GdSeF in P4/nmm, no. 129 / ML-HSE06 / birefringence: 0.329
Ba3Mg3Ga4Cu in Pmm2, no. 25 / ML-r2SCAN / interband ε2 (1.5 eV): 18.5
Co2MnTa2O8 in C2/c, no. 15 / ML-r²SCAN+U / magnetisation: 0.003 T
CrRu2Al in P4/mmm, no. 123 / ML-r2SCAN / absorption of a small sphere in water (700 to 1350 nm): 3.05 μm²/μm³
Sr4Cu3ReSbW4 in P3m1 / ML-r2SCAN / reflectance (633 nm): 47.3 %
ordered Mg2IrGa0.5In0.5 in P-6m2, no. 187 / ML-r2SCAN / least unscreened plasma energy over polarisations: 4.00 eV
Pb5(VO4)3I in P6_3/m, no. 176 / ML-r2SCAN / predicted least direct gap with spin-orbit coupling: 2.58 eV
RaZrO3 in Pm-3m, no. 221 / ML-r2SCAN / hole density of states mass: 8.5 m_e
Ta2Co2GaSb in I-42d, no. 122 / ML-r2SCAN / elastic constant (C13): 117 GPa
NiPdO3(OH) in Pm, no. 6 / ML-r²SCAN+U / largest atomic moment: 1.28 μB
C3H4KN7O in P21 / ML-r²SCAN+rVV10 / isochoric specific heat at 298 K: 0.942 J/(g K)
palladium disulfide in P-1, no. 2, H interstitial / ML-r²SCAN+rVV10, against HSE06's band edges / defect's deepest level, from the nearer band edge: 0.54 eV
GeSeS in I2_12_12_1, no. 24 / ML-r²SCAN+rVV10 / predicted gap slope with log volume: 2.53 eV
ScSn in Pnma, no. 62 / ML-r2SCAN / lowest plasma frequency: 2.00 eV
nickel pyroarsenate in C2/m, no. 12 / ML-r2SCAN / net magnetic moment: 0.000 μB per atom
Ba2AlSbS5 in Pnma, no. 62 / ML-r²SCAN+rVV10 / cohesive energy: 4.60 eV/atom
Hf4Fe2Pd5 in P2/m, no. 10 / ML-r2SCAN / lowest plasma frequency: 2.42 eV
EuCuSb in P6_3/mmc, no. 194 / ML-r2SCAN / resistivity times mean free path: 78 ×10⁻¹⁶ Ω m²
RuCa in Pm-3m, no. 221 / ML-r2SCAN / zero point energy: 26.1 meV/atom
Mg3PdZn8 in P-3, no. 147 / ML-r2SCAN / reflectance (450 nm): 74.8 %
NaSbS3 in P2_1, no. 4 / ML-r²SCAN+rVV10 shifted to the HSE06 gap / onset of direct absorption at 10 per μm: 2.86 eV
Ruddlesden–Popper K2SrTa2O7 / ML-r²SCAN+rVV10 / density: 6.29 g/cm³
YPd4Zn8 in I4/mmm, no. 139 / ML-r2SCAN / mean sound speed: 2.47 km/s
Cu2ScAlO4 in P63/mmc / ML-r²SCAN shifted to the HSE06 gap / birefringence at 589 nm: 0.27
Y18Sn4Ir3Au2 in P-62m / ML-r2SCAN / states at Fermi level with spin-orbit coupling: 0.71 per eV per atom
Sc2CSe in R-3m, no. 166 / ML-r2SCAN / vibrational free energy (1000 K): -271 meV/atom
Eu2(CN2)Br2 in C2/m, no. 12, at 300 K / ML-r2SCAN / median speed (heat carriers): 1.72 km/s
Li2TiCu2O4 in Pmn2_1, no. 31 / ML-r²SCAN+U / elastic constant (C11): 130 GPa
Ti2V3N4 in C2/m, no. 12 / ML-r2SCAN / Poisson ratio: 0.240
Pb3RuO7 in Pm / ML-r2SCAN / largest atomic moment: 1.08 μB
Sr2SnW2O4F12 in Cmcm, no. 63 / ML-r²SCAN+rVV10 / elastic constant (C12): 29 GPa
Sc2Ge2SeF13 in P-1 / ML-r²SCAN+rVV10 / Young's modulus: 60 GPa